- Y6Au2N (P21/c, #14): ML-DFT-r2SCAN intraband plasma frequency 1.61 eV
- MnFe2Co (I4/mmm, #139): ML-DFT-r2SCAN intraband plasma frequency 4.66 eV
- Mg57Zn14Si7Pt2 (I4/mmm): ML-DFT-r2SCAN intraband plasma frequency 3.35 eV
- YFeAlSi2 (P3m1, #156): ML-DFT-r2SCAN intraband plasma frequency 2.25 eV
- YScMg2Pd4 (R-3m): ML-DFT-r2SCAN intraband plasma frequency 5.72 eV
- Sc2NCl (P63/mmc): ML-DFT-r2SCAN intraband plasma frequency 2.81 eV
- YZr6Co3Sb2Ru6 (P-1, #2): ML-DFT-r2SCAN intraband plasma frequency 1.92 eV
- L21 ScCo2Si: ML-DFT-r2SCAN intraband plasma frequency 4.07 eV
- Zr4Al2Co21Sn2C11 (P-3): ML-DFT-r2SCAN intraband plasma frequency 1.45 eV
- Sc5Pd6Hf (Immm, #71): ML-DFT-r2SCAN intraband plasma frequency 5.24 eV
- ScRh3 (P2/c, #13): ML-DFT-r2SCAN intraband plasma frequency 4.18 eV
- LaSiGePt2 (P4/nmm, #129): ML-DFT-r2SCAN intraband plasma frequency 4.63 eV
- Au3Sn (P63/mmc, #194): ML-r2SCAN, from the Fermi surface mean plasma frequency 6.53 eV
- Y2CoIn8 (P4/mmm, #123): ML-DFT-r2SCAN intraband plasma frequency 4.26 eV
- Co3PtMn4 (Pm, #6): ML-DFT-r2SCAN intraband plasma frequency 3.00 eV
- TiCuSi (P-62m, #189): ML-DFT-r2SCAN intraband plasma frequency 1.89 eV
- Ba2RhZn5 (Cmcm, #63): ML-DFT-r2SCAN intraband plasma frequency 2.78 eV
- Ca2Zn3AlGe4 (P-4m2): ML-DFT-r2SCAN intraband plasma frequency 5.12 eV
- Mg3InAg4Au16 (P6/mmm, #191): ML-DFT-r2SCAN intraband plasma frequency 5.89 eV
- Zr6CrTe2 (P-62m): ML-DFT-r2SCAN intraband plasma frequency 2.17 eV
- HfRhCSe (P-3m1): ML-DFT-r2SCAN intraband plasma frequency 3.36 eV
- Cu3V(PO4)4 (F-43m, #216): ML-DFT-r2SCAN intraband plasma frequency 0.58 eV
- HfZr2Au (P4mm, #99): ML-DFT-r2SCAN intraband plasma frequency 3.72 eV
- Sr5Y (P4/mmm, #123): ML-DFT-r2SCAN intraband plasma frequency 2.03 eV
- Y3Sc4Ga12Cu13Ni3 (I-4m2, #119): ML-DFT-r2SCAN intraband plasma frequency 3.59 eV
- La8Ru2Rh3 (C2/m, #12): ML-DFT-r2SCAN intraband plasma frequency 2.30 eV
- Au2NbGa (P4/mmm): ML-DFT-r2SCAN intraband plasma frequency 6.14 eV
- HfIrPtGa (F-43m): ML-DFT-r2SCAN intraband plasma frequency 3.97 eV
- NiAl2Si2 (Immm, #71): ML-DFT-r2SCAN intraband plasma frequency 6.07 eV
- LaNi4Zn (P-6m2, #187): ML-DFT-r2SCAN intraband plasma frequency 3.39 eV
- Sr4Rh7Ge6 (Im-3m, #229): an ML model of the bands' velocities (r2SCAN, with PBEsol's spin-orbit correction) Drude plasma frequency calculated with r2SCAN 2.73 eV
- Sn5AgAl (C2/c): ML-DFT-r2SCAN intraband plasma frequency 4.15 eV